Machine-learning estimates, not calculations

Within estimated r2SCAN+rVV10, P6222 NbGe2(10-11) on Pbcn BiVO4(010) (remark: this method failed a lab check: work of separation) is found to have a work of separation of 1.1 J/m².

a rhombohedral InSe(0001)/Li₂Te(111) stack was studied in estimated r2SCAN+rVV10, where its work of separation equals 0.2 J/m².

a RuO₂(100)/Si₂N₂O(010) stack was studied in estimated r2SCAN+rVV10 (remark: this method failed a lab check: work of separation), where its work of separation equals 2.3 J/m².

an OsAl₂(001)/MgO₂H₂(0001) stack was studied in estimated r2SCAN+rVV10, where its work of separation equals 0.3 J/m².

Pm-3m MgAu(100) on Pm-3m MgAg(100) was studied in estimated r2SCAN+rVV10, where its work of separation equals 2.9 J/m².

Within estimated r2SCAN+rVV10, a Mg₃P₂(110)/SrF₂(110) stack is found to have a work of separation of 1.1 J/m².

Within estimated r2SCAN+rVV10, a Ba₂Nb₅O₉(001)/MgGeP₂(001) stack (remark: this method failed a lab check: work of separation) is found to have a work of separation of 1.2 J/m².

Within estimated r2SCAN+rVV10, an InF₃(101̄4)/CaCO₃(101̄4) stack is found to have a work of separation of 1.7 J/m².

Within estimated r2SCAN+rVV10, a SrCaGe(001)/SrSi₆N₈(010) stack is found to have a work of separation of 1.6 J/m².

Within estimated r2SCAN+rVV10, Im-3m W(110) on Pm-3m HoTl(110) is found to have a work of separation of 3.3 J/m².

a VB(111)/SrHBr(001) stack was studied in estimated r2SCAN+rVV10 (remark: this method failed a lab check: work of separation), where its work of separation equals 0.4 J/m².

Within estimated r2SCAN+rVV10, Al-terminated V₂AlC(0001) with a Pd(001) overlayer (remark: this method has passed no lab check, and failed one on pairs that react) is found to have a work of separation of 4.9 J/m².

P6/mmm YSi2(10-10) on Pna21 CdP2(100) was studied in estimated r2SCAN+rVV10 (remark: this method failed a lab check: work of separation), where its work of separation equals 0.8 J/m².

a CrSb(101̄0)/Ti₃AlC(100) stack was studied in estimated r2SCAN+rVV10, where its work of separation equals 2.9 J/m².

a Co₂FeAl(110)/ZnSiAs₂(110) stack was studied in estimated r2SCAN+rVV10 (remark: this method failed a lab check: work of separation), where its work of separation equals 2.4 J/m².

Within estimated r2SCAN+rVV10, a Li₂O(111)/BaO(100) stack is found to have a work of separation of 0.7 J/m².

a LuPd(110)/ZrSi(010) stack was studied in estimated r2SCAN+rVV10, where its work of separation equals 2.6 J/m².

Within estimated r2SCAN+rVV10, a Ga₄GeO₈(001)/KAuO₂(010) stack is found to have a work of separation of 0.5 J/m².

a Nb₂C(100)/ferroelectric orthorhombic HfO₂(100) stack was studied in estimated r2SCAN+rVV10 (remark: this method failed a lab check: work of separation), where its work of separation equals 2.2 J/m².

Within estimated r2SCAN+rVV10, R-3m LiPb(11-20) on Fm-3m NdTe(100) is found to have a work of separation of 0.7 J/m².

Within estimated r2SCAN+rVV10, a B₁₃C₂(0001)/NdB₆(111) stack is found to have a work of separation of 3.2 J/m².

Within estimated r2SCAN+rVV10, a NdTe(100)/Mo₂B(101) stack is found to have a work of separation of 2.3 J/m².

P-6m2 WC(10-11) on Pnnm FeSe2(001) was studied in estimated r2SCAN+rVV10 (remark: this method failed a lab check: work of separation), where its work of separation equals 2.9 J/m².

Within estimated r2SCAN+rVV10, C2/m Gd3BiO3(100) on P-4m2 Si3Ge(110) [diamond structure (100)] is found to have a work of separation of 1.4 J/m².

Within estimated r2SCAN+rVV10, P21/c Sr2B2O5(101) on P3221 SiO2(10-10) is found to have a work of separation of 0.9 J/m².

P63/mmc Ti2GaN(0001) on R-3m Bi3Se4(0001) was studied in estimated r2SCAN+rVV10, where its work of separation equals 3.4 J/m².

Within estimated r2SCAN+rVV10, a Ta₃B₂(111)/HfTe₂(0001) stack is found to have a work of separation of 1.3 J/m².

Im-3m K(110) on Fm-3m BaO(100) was studied in estimated r2SCAN+rVV10 (remark: this method failed a lab check: work of separation), where its work of separation equals 0.2 J/m².

Within estimated r2SCAN+rVV10, a HoTl(111)/VH₂(111) stack is found to have a work of separation of 1.9 J/m².

Within estimated r2SCAN+rVV10, a monoclinic MoO₂(101̄)/ZrCoBi(110) stack (remark: this method failed a lab check: work of separation) is found to have a work of separation of 2.1 J/m².

a LuPd(110)/GdAlO₃(001) stack was studied in estimated r2SCAN+rVV10 (remark: this method failed a lab check: work of separation), where its work of separation equals 1.7 J/m².

Fm-3m Co2FeSi(111) on Fd-3m Si(111) was studied in estimated r2SCAN+rVV10 (remark: this method failed a lab check: work of separation), where its work of separation equals 4.5 J/m².